Estimated by a model fitted to DFT

ML-predicted r²SCAN+rVV10 run on YB4(110) (P4/mbm)/CdCl2(0001) (R-3m) stack (remark: this method failed a lab check: work of separation) finished: work of separation = 1.02 J/m²
ML-predicted r²SCAN+rVV10 run on TaN(10-10) (P-6m2)/CuAl(001) (C2/m) stack finished: work of separation = 2.59 J/m²
ML-predicted r²SCAN+rVV10 run on NbPd3(001) (I4/mmm)/ZrCoBi(100) (F-43m) stack (remark: this method failed a lab check: work of separation) finished: work of separation = 3.48 J/m²
ML-predicted r²SCAN+rVV10 run on AuSn(10-10) (P63/mmc)/LaLuO3(100) (Pnma) stack (remark: this method failed a lab check: work of separation) finished: work of separation = 1.15 J/m²
ML-predicted r²SCAN+rVV10 run on Ta(110) in contact with Ni2Si(210) (Co2Si structure) (remark: this method has passed no lab check, and failed one on pairs that react) finished: work of separation = 4.76 J/m²
ML-predicted r²SCAN+rVV10 run on NbAs(001) (I41md)/Nb3Sn(110) (Pm-3n) stack finished: work of separation = 4.72 J/m²
ML-predicted r²SCAN+rVV10 run on W(110) (Im-3m)/GdScO3(100) (Pnma) stack (remark: this method failed a lab check: work of separation) finished: work of separation = 2.41 J/m²
ML-predicted r²SCAN+rVV10 run on NbN(10-10) (P-6m2)/NbFeSb(110) (F-43m) stack (remark: this method failed a lab check: work of separation) finished: work of separation = 2.12 J/m²
ML-predicted r²SCAN+rVV10 run on SrCN2(01-12) (R-3m)/CdCN2(11-20) (R-3m) stack finished: work of separation = 0.98 J/m²
ML-predicted r²SCAN+rVV10 run on VNi3(101) (I4/mmm)/MgGeO3(110) (C2/c) stack (remark: this method failed a lab check: work of separation) finished: work of separation = 1.65 J/m²
ML-predicted r²SCAN+rVV10 run on Sn(100) in contact with Ti-ended Ti3AlC2(0001) (312 MAX structure) (remark: this method has passed no lab check, and failed one on pairs that react) finished: work of separation = 3.28 J/m²
ML-predicted r²SCAN+rVV10 run on Fe(110) (Im-3m)/YPt3(110) (Pm-3m) stack finished: work of separation = 4.49 J/m²
ML-predicted r²SCAN+rVV10 run on Cu(111) in contact with C-ended Ti3AlC(111) (antiperovskite structure) (remark: this method has passed no lab check, and failed one on pairs that react) finished: work of separation = 3.35 J/m²
ML-predicted r²SCAN+rVV10 run on Ca(111) on S-ended Ti2SC(0001) (211 MAX structure) (remark: this method has passed no lab check, and failed one on pairs that react) finished: work of separation = 2.78 J/m²
ML-predicted r²SCAN+rVV10 run on NbAs(101) (I41md)/TiB(001) (Pnma) stack finished: work of separation = 4.32 J/m²
ML-predicted r²SCAN+rVV10 run on Pt(110) (Fm-3m)/Ga2Se3(010) (Cc) stack (remark: this method failed a lab check: work of separation) finished: work of separation = 2.21 J/m²